Surrogate-model predictions

Formula	Method	W$_{sep}$ [J/m^2]
P21/m Ir4Si5(001) on Pnma TiB(001)	surrogate r2SCAN+rVV10	3.91